| Formula | Symmetry | Case | Functional | Remark | Result |
|---|---|---|---|---|---|
| rhombohedral Sr$_{2}$CuGa | R3m | - | ML-r2SCAN+rVV10 | - | shear modulus 8.4 GPa |
| MnZnCd16Ge16N34 | P1 | - | ML-DFT-r2SCAN | - | bulk modulus 163 GPa |
| tetragonal NdMnC | P4$_{2}$/mmc | - | ML-DFT-r2SCAN | - | shear modulus 55 GPa |
| triclinic ordered LiAl$_{0.5}$In$_{0.5}$SnP$_{2}$S | P$\bar{1}$ | - | ML-r2SCAN and r2SCAN+rVV10 | - | static dielectric constant 10.4 |
| tetragonal Pb$_{3}$Sb$_{4}$O$_{9}$ | I4/m | - | ML-DFT-r2SCAN | - | predicted band gap 2.49 eV |
| C9H18N2O3S | P21 | - | ML-r2SCAN+rVV10 | - | electron effective mass 6.2 electron masses |
| cubic BaFe$_{2}$SiO$_{12}$ | Fm$\bar{3}$m | (111) slab | an ML model of the study of adsorption in HSE06+D4 (starting from r2SCAN's structures) | - | adsorption energy of F by HSE06+D4 0.80 eV |
| interface of NaSbO$_{3}$ with YAlO$_{3}$, pseudomorphic on LSAT(001) | - | - | an ML model of a dielectric-dependent hybrid + SOC | this method failed a lab check | electron barrier from the first layer into the second 3.95 eV |
| monoclinic Sr$_{3}$O$_{2}$Cl$_{2}$ | C2/m | - | ML-DFT-HSE06 | without LO-TO splitting | highest zone-center phonon 463 cm⁻¹ |
| hexagonal hafnium (Hf) | P6$_{3}$/mmc | Ti as a dilute alloying solute | ML-DFT-r2SCAN | - | heat of solution from its element 0.21 eV |
| tetragonal Y$_{2}$NiIrB$_{2}$N$_{2}$ | P$\bar{4}$m2 | neutral Va$_{\mathrm{N}}$, N-rich | ML-DFT-r2SCAN | - | formation energy 3.05 eV |
| Pd(001) coating on MgO(110) (rock salt structure) | - | - | ML-r2SCAN+rVV10 with HSE06 band edges | - | electron barrier 3.63 eV |
| I4/mmm Dy2O2Te(102) on P63/mmc RhTe(10-10) | - | - | ML-r2SCAN+rVV10 | this method failed a lab check | work of separation 0.63 J/m² |
| monoclinic Ca$_{3}$O$_{2}$S | Cc | - | ML-DFT-r2SCAN | - | static dielectric constant 9.5 |
| orthorhombic Hf$_{2}$MoO$_{4}$(PO$_{4}$)$_{2}$ | Pbcn | Al$_{\mathrm{Hf}}$ | ML-r2SCAN with HSE06 band edges | further charges may be stable | transition level above valence band (0/-1) 1.63 eV |
| VNi$_{2}$Ga contact on Si(100) | - | - | ML-r2SCAN with HSE06 band edges | this method failed a lab check | electron barrier 0.45 eV |
| amorphous (ZrO₂)₀.₄₅₃(CaO)₀.₃₈₄(B₂O₃)₀.₁₆₃ | - | - | ML-r2SCAN+rVV10 | a learned potential made the glass | Young's modulus 90 GPa |
| rhombohedral nickel stannate (NiSnO$_{3}$) | R3c | (11$\bar{2}$0) slab, from the bulk band edges | ML-DFT-HSE06 | - | ionization energy 8.35 eV |
| rhombohedral Y$_{2}$Ni$_{2}$Zn$_{15}$ | R$\bar{3}$m | - | ML-DFT-r2SCAN | - | shear modulus 52 GPa |
| a-SiO$_{2}$/(P,Zr)O$_{x}$/a-HfO$_{2}$ (P:Zr = 50:50 in the interlayer) | - | - | ML-DFT-r2SCAN | a learned potential made the glass; this method failed a lab check; the HfO2 is largely crystalline | threshold shift -0.293 V |
| CdSe0.8125Te0.1875/Zn0.0625Mg0.9375Te on Hg0.5Cd0.5Te(001) | - | - | ML-HSE06 + SOC | this method failed a lab check | hole barrier from the first layer into the second 0.27 eV |
| cubic Ir(100) grown on orthorhombic La$_{3}$TaO$_{7}$(100) | - | - | ML-r2SCAN+rVV10 | this method failed a lab check | work of separation 1.11 J/m² |
| monoclinic Bi₂CeLi₃S₆ | C2/m, No. 12 | Li monovacancy, in the growth that favours it most | ML-r2SCAN+rVV10 with HSE06 band edges | further charges may be stable | formation energy with Fermi level in mid gap 0.02 eV |
| 1L-MoSi$_{2}$N$_{4}$ on a TaN(100) electrode | - | - | ML-r2SCAN+rVV10 with HSE06 band edges | this method failed a lab check | electron barrier -0.15 eV |
| crystalline V3Al on amorphous ZrO2 with 7 O/nm² between them | - | - | ML-DFT-r2SCAN | a learned potential made the glass | unrelaxed work of separation 2.72 J/m² |
| film of largely disordered TiNb on HfO$_{2}$, with 2 O/nm² at the interface | - | - | ML-DFT-r2SCAN | a learned potential made the glass | unrelaxed work of separation 3.76 J/m² |
| CrOI in bilayer form | - | - | ML-r2SCAN+rVV10 | this method failed a lab check | work of separation 0.265 J/m² |
| MoIr on 3C-SiC(001) | - | - | ML-DFT-r2SCAN | - | interface energy 1.86 J/m² |
| triclinic C$_{18}$H$_{20}$Au$_{2}$N$_{8}$ | P$\bar{1}$ | - | ML-r2SCAN+rVV10 | - | electron effective mass 2.9 electron masses |
| 1L-α-In$_{2}$Se$_{3}$ (octahedral In down) on an Ir(111) electrode | - | - | ML-r2SCAN+rVV10 with HSE06 band edges | this method failed a lab check | electron barrier -0.28 eV |
| tetragonal calcium molybdate (CaMoO$_{4}$) | I4$_{1}$/a | 300 K | ML-DFT-r2SCAN | - | isotopically pure lattice thermal conductivity 3.5 W/(m K) |
| hydrogen in aluminum at 750 K | - | - | ML-DFT-r2SCAN | - | free energy of segregation to grain boundaries -0.18 eV |